# Machine-learning estimates for materials that may not exist (not first-principles results)

Crystal; Symmetry; Case; Functional; Remark; Result
Ta₆SrO₁₆; Amm2; -; ML-r2SCANh; without LO-TO splitting; highest phonon wavenumber at q = 0 (without LO–TO splitting) 933 1/cm
BeBaGe (112̄0); P6₃/mmc; -; ML-DFT-r2SCAN; -; surface formation energy 0.75 J/m2
fcc Ag; -; dilute Mg solute; ML-DFT-r2SCAN; -; solution energy relative to the elemental solute -0.55 eV
FeCoMg₂LiS₅; P1; -; ML-r2SCAN+rVV10; -; Tr(κL)/3 of the isotopically pure material at 300 K (BTE, r2SCAN functional) 8.5 W/m·K
YS₂; C2/m; -; ML-DFT-HSE06; -; predicted Eg 2.59 eV
TaRbOBr₂Cl₂; C2; -; ML-r2SCAN+rVV10; -; hole effective mass 2.45 m_e
erbium arsenide/AlGaSb₂(110) stack; -; -; ML-r2SCAN with HSE06 band edges; "this method failed a lab check; 4f levels left out"; n-type barrier height 0.55 eV
ordered Zr₀.₂₅Ti₀.₇₅O₂; P2; interstitial O (Oᵢ); ML-DFT-HSE06; further charges may be stable; (1+/0) donor level above the valence band 1.30 eV